Calculated results with some random noise added

We ran approximate HSE06 on the 1NN complex of a vacant O site with H at an interstitial site in α-quartz SiO2 (remark: v_O–H_i(+3) is lower with its parts further apart; v_O–H_i(+3) may not be converged) and found that its E_C − ε(+3/+1) is 6.39 eV. When a complex of Mg substituting for Zn and the Li-on-Zn substitution at nearest-neighbour separation in crystalline InGaZnO4, with Ga and Zn ordered in rows is calculated with approximate HSE06, the distance of the +1/0 level below the conduction band is 2.76 eV. When the V_Si-H_i complex in ZrSiO4 (I41/amd) is calculated with approximate HSE06 (remark: the host may rearrange around v_Si–H_i(0)), the charge transition level (0/-3) below the conduction band minimum is 4.06 eV. We ran approximate HSE06 on In on Hf's site next to Sc on Hf's site in monoclinic HfO2 and found that its transition level below conduction band (-1/-2) is 4.98 eV. When the B_Ga substitutional defect in the first coordination shell of a vacancy on the Ga sublattice in wurtzite GaN is calculated with approximate HSE06 (remark: B_Ga–v_Ga can rearrange into a lower defect), the ε(-1/-2) measured down from the conduction band edge is 1.7 eV. We ran approximate HSE06 on N on O's site next to a vacancy of O in α-Al2O3 and found that its distance of the +4/+3 level below the conduction band is 7.44 eV. When a complex of an Ag_Zn substitution and a missing Zn atom in wurtzite ZnO is calculated with approximate HSE06, the energy of the +1/0 transition below the conduction band bottom is 2.35 eV. When an oxygen vacancy in rutile GeO2 is calculated with approximate HSE06, the +2/0 transition level relative to the CBM (downward) is 0.91 eV.